Estimates, from a fitted model

ML-estimated average atomic volume [Å³]:
BaCuTa2O7 | 12.8
Na5.01Eu0.99GaAs4 (P63mc) | 25
CuCrF$_3$ | 11.8
SiP$_3$ | 16.8
BiVC$_2$O$_9$ | 14.5
GdNaAs$_4$O$_{12}$ | 13.6
Si$_3$Ag$_2$ | 17.3
Pt$_3$Tl$_2$Cs$_{10}$Cl$_{28}$ | 31
HHoO12V4 | 12.8
WAgMnSmO$_6$ | 12.8
ZnNa$_2$H$_4$S$_2$O$_{10}$ | 10.2
TmGdS$_3$ (No. 62) | 22
Sb2CoSe4Cl12O8 | 23
AgNaP$_2$H$_2$O$_7$ | 11.6
HoGe2Br2 | 27
Co$_2$Sr$_2$SiO$_7$ | 12.6
MoReVS$_8$ | 22
Ag6Si2Se7 | 24
Ti$_{0.08}$Hf$_{0.92}$N | 11.4
CoTbGeH (No. 129) | 14.4
Ag$_3$Co$_2$Ce | 17.5
ZnSnSm$_2$O$_6$ | 12.6
Nd3BiS6 | 23
AgBSe2 | 19.1